cubic BaNbO₃ (111)/cubic GaSb (110) junction
functional: ML-r2SCAN+rVV10
remark: this method failed a lab check
work of separation: 2.0 J/m²

cubic NaBr (110)/orthorhombic Cu₂MgSiS₄ (010) junction
functional: ML-r2SCAN+rVV10
remark: this method failed a lab check
work of separation: 0.4 J/m²

Fm-3m Al(100) on Pnma CaZrO3(001), fit 3
functional: ML-r2SCAN+rVV10
remark: this method failed a lab check
work of separation: 1.3 J/m²

C2/m CuAl(001) on Fm-3m SnTe(100)
functional: ML-r2SCAN+rVV10
remark: this method failed a lab check
work of separation: 1.3 J/m²

trigonal SrMg₂As₂ (0001)/cubic BaS (100) junction
functional: ML-r2SCAN+rVV10
remark: this method failed a lab check
work of separation: 0.7 J/m²

orthorhombic GeS (001)/hexagonal Zn (0001) junction
functional: ML-r2SCAN+rVV10
remark: this method failed a lab check
work of separation: 0.5 J/m²

Pnma CoB(110) on Pnma LaInO3(001), fit 2
functional: ML-r2SCAN+rVV10
remark: this method failed a lab check
work of separation: 2.5 J/m²

cubic Au (111)/tetragonal InGaAs₂ (100) [zincblende (110)] junction, fit 4
functional: ML-r2SCAN+rVV10
remark: this method failed a lab check
work of separation: 1.3 J/m²

trigonal TiTe₂ (0001)/orthorhombic InGaN₂ (100) [wurtzite (11-20)] junction
functional: ML-r2SCAN+rVV10
remark: this method failed a lab check
work of separation: 0.5 J/m²

orthorhombic ZrSi₂ (010)/cubic Sc₂O₃ (100) junction
functional: ML-r2SCAN+rVV10
remark: this method failed a lab check
work of separation: 1.7 J/m²

hexagonal MoS₂ (0001)/monoclinic XeF₃ (10-1) junction
functional: ML-r2SCAN+rVV10
remark: this method failed a lab check
work of separation: 0.2 J/m²

I41md NbP(001) on P63/mmc MnAs(10-10)
functional: ML-r2SCAN+rVV10
remark: this method failed a lab check
work of separation: 3.0 J/m²

cubic YPt₃ (100)/tetragonal HfO₂ (001) junction
functional: ML-r2SCAN+rVV10
remark: this method failed a lab check
work of separation: 1.9 J/m²

hexagonal K₃Sb (0001)/trigonal SiO₂ (01-11) junction, fit 3
functional: ML-r2SCAN+rVV10
remark: this method failed a lab check
work of separation: 1.0 J/m²

rhombohedral Ba₃P₂O₈ (01-15)/cubic Cu (111) junction
functional: ML-r2SCAN+rVV10
remark: this method failed a lab check
work of separation: 0.9 J/m²

I-42d AgInSe2(103) on Fm-3m BaTe(100)
functional: ML-r2SCAN+rVV10
remark: this method failed a lab check
work of separation: 0.5 J/m²

trigonal HfSe₂ (0001)/orthorhombic NbB (010) junction
functional: ML-r2SCAN+rVV10
remark: this method failed a lab check
work of separation: 1.9 J/m²

cubic InAs (110)/monoclinic NdPO₄ (011) junction
functional: ML-r2SCAN+rVV10
remark: this method failed a lab check
work of separation: 0.5 J/m²

orthorhombic YSi (001)/monoclinic NdNbO₄ (010) junction
functional: ML-r2SCAN+rVV10
remark: this method failed a lab check
work of separation: 1.0 J/m²

Pnnm CrB4(001) on Fm-3m MgS(100), fit 2
functional: ML-r2SCAN+rVV10
remark: this method failed a lab check
work of separation: 1.0 J/m²

orthorhombic LaRh (010)/cubic TiNiSn (110) junction
functional: ML-r2SCAN+rVV10
remark: this method failed a lab check
work of separation: 2.3 J/m²

tetragonal RuIn₃ (001)/hexagonal GaN (10-10) junction
functional: ML-r2SCAN+rVV10
remark: this method failed a lab check
work of separation: 1.7 J/m²

orthorhombic Cr₃C (011)/orthorhombic NaMgF₃ (010) junction
functional: ML-r2SCAN+rVV10
remark: this method failed a lab check
work of separation: 1.1 J/m²

monoclinic NbTe₂ (20-1)/hexagonal GaS (0001) junction
functional: ML-r2SCAN+rVV10
remark: this method failed a lab check
work of separation: 0.3 J/m²

trigonal La₂O₃ (01-11)/orthorhombic ZnCl₂ (100) junction
functional: ML-r2SCAN+rVV10
remark: this method failed a lab check
work of separation: 1.0 J/m²

P4/nmm AgLaOS(001) on Fm-3m Co2MnSn(111)
functional: ML-r2SCAN+rVV10
remark: this method failed a lab check
work of separation: 2.9 J/m²

Pm-3m TaIr3(110) on Pmmn Cu3Ge(001)
functional: ML-r2SCAN+rVV10
remark: this method failed a lab check
work of separation: 4.0 J/m²

tetragonal Ba₄As₂O (001)/hexagonal Al₅C₃N (0001) junction
functional: ML-r2SCAN+rVV10
remark: this method failed a lab check
work of separation: 0.6 J/m²

cubic LiI (100)/cubic Cu (100) junction, fit 4
functional: ML-r2SCAN+rVV10
remark: this method failed a lab check
work of separation: 0.8 J/m²

rhombohedral Al₄C₃ (0001)/orthorhombic Ag₂GeS₃ (100) junction
functional: ML-r2SCAN+rVV10
remark: this method failed a lab check
work of separation: 0.5 J/m²

hexagonal Ta₂GaC (0001)/cubic Nb₃Au (110) junction
functional: ML-r2SCAN+rVV10
remark: this method failed a lab check
work of separation: 5.1 J/m²

tetragonal NbGa₃ (112)/hexagonal BeO (10-10) junction
functional: ML-r2SCAN+rVV10
remark: this method failed a lab check
work of separation: 0.8 J/m²